Estimated by a model fitted to DFT

* tetragonal Hf3Te2(001) on cubic ZrMo2(100): ML-r²SCAN+rVV10 interface separation energy 2.03 J m⁻²
* I4/mcm Ni2B(101) on Fm-3m Ca(100): ML-r²SCAN+rVV10 interface separation energy 2.87 J m⁻²
* Pnnm CuSe2(010) on P63/mmc TaS2(0001): ML-r²SCAN+rVV10 interface separation energy 0.33 J m⁻²
* cubic CoAl(110) on cubic ThN(100): ML-r²SCAN+rVV10 interface separation energy 2.44 J m⁻²
* orthorhombic AlInN2(010) [wurtzite (10-10)] on tetragonal NiSi3P4(100): ML-r²SCAN+rVV10 interface separation energy 1.38 J m⁻²
* cubic YPt3(100) on rhombohedral RbLaSe2(10-14): ML-r²SCAN+rVV10 (remark: this method failed a lab check: work of separation) interface separation energy 1.4 J m⁻²
* hexagonal Ti3AlC2(0001) on hexagonal Ti(10-11): ML-r²SCAN+rVV10 interface separation energy 4.23 J m⁻²
* cubic LuS(100) on orthorhombic La2TiO5(001): ML-r²SCAN+rVV10 (remark: this method failed a lab check: work of separation) interface separation energy 2 J m⁻²
* cubic Sc3InN(111) on rhombohedral Y2C(0001): ML-r²SCAN+rVV10 interface separation energy 2.79 J m⁻²
* cubic VIr3(110) on cubic Mo(110): ML-r²SCAN+rVV10 interface separation energy 5.58 J m⁻²
* tetragonal LaCuOS(001) on cubic TlBr(100): ML-r²SCAN+rVV10 interface separation energy 0.73 J m⁻²
* Co(0001)/AlN(11−20) (wurtzite structure): ML-r²SCAN+rVV10 (remark: this method failed its lab check) work of interfacial separation per unit area 2.25 J m⁻²
* cubic PaIr3(110) on cubic LiAlSi(110): ML-r²SCAN+rVV10 (remark: this method failed a lab check: work of separation) interface separation energy 4.12 J m⁻²
* Pmmn Cu3Sn(001) on Fm-3m VN(100): ML-r²SCAN+rVV10 interface separation energy 1.08 J m⁻²
* orthorhombic Ag3PSe4(010) on cubic AlAs(111)A: ML-r²SCAN+rVV10 interface separation energy 0.96 J m⁻²
* rhombohedral PdCoO2(01-15) on TiSi2(010) (Fddd): ML-r²SCAN+rVV10 interface separation energy 3.36 J m⁻²
* cubic HoMg(110) on cubic CsPbF3(110): ML-r²SCAN+rVV10 (remark: this method failed a lab check: work of separation) interface separation energy 1.99 J m⁻²
* trigonal PtSe2(0001) on hexagonal AlN(10-10): ML-r²SCAN+rVV10 (remark: this method failed a lab check: work of separation) interface separation energy 0.61 J m⁻²
* cubic TaIr3(100) on cubic NiSi2(110): ML-r²SCAN+rVV10 interface separation energy 4.57 J m⁻²
* Pnnm RuP2(010) on I-42d CuInSe2(101): ML-r²SCAN+rVV10 interface separation energy 0.86 J m⁻²
* cubic Th(111) on cubic SnTe(100): ML-r²SCAN+rVV10 (remark: this method failed a lab check: work of separation) interface separation energy 2.09 J m⁻²
* Pd(001)/SrO-terminated SrTiO3(001) (cubic perovskite structure): ML-r²SCAN+rVV10 (remark: this method failed a lab check: a work of adhesion's change between two substrates) work of interfacial separation per unit area 1.18 J m⁻²
* cubic BeS(110) on tetragonal NiSi3P4(102): ML-r²SCAN+rVV10 interface separation energy 0.26 J m⁻²
* cubic YSe(100) on cubic Al(100): ML-r²SCAN+rVV10 interface separation energy 1.69 J m⁻²
* cubic YPd3(100) on cubic FeRh(110): ML-r²SCAN+rVV10 interface separation energy 3.55 J m⁻²
* trigonal Ag2BaS2(0001) on orthorhombic LaAsTe(001): ML-r²SCAN+rVV10 interface separation energy 1.17 J m⁻²
* I4/m Nb5Se4(110) on P21/m Nb2Se3(10-1): ML-r²SCAN+rVV10 interface separation energy 0.52 J m⁻²
* cubic Ag(100) on cubic Co(100): ML-r²SCAN+rVV10 interface separation energy 2.91 J m⁻²
* tetragonal Hf3Si2(100) on rhombohedral NaTmS2(10-14): ML-r²SCAN+rVV10 (remark: this method failed a lab check: work of separation) interface separation energy 1.67 J m⁻²
* tetragonal Hf2Si(211) on cubic Pb(110): ML-r²SCAN+rVV10 interface separation energy 2.05 J m⁻²
* hexagonal Ni3N(0001) on W(111) (Im-3m): ML-r²SCAN+rVV10 interface separation energy 5 J m⁻²
* cubic SrTl(100) on orthorhombic PbZrO3(001): ML-r²SCAN+rVV10 (remark: this method failed a lab check: work of separation) interface separation energy 2.05 J m⁻²